Surrogate-model predictions

Formula & Theory & Remark & Work of separation W$_{sep}$ [J/m2] \\
\hline
film of Pt(001) on B-terminated Mo$_2$B(001) & ML-estimated r2SCAN+rVV10 & this method has passed no lab check, and failed one on pairs that react & 4.97 \\